Machine-learning estimates for materials that may not exist.

According to ML-r²SCAN with HSE06 band edges, a NiSi/AlGaN2(000-1) Schottky contact (remark: this method failed a lab check) has an electron injection barrier of 1.2 eV.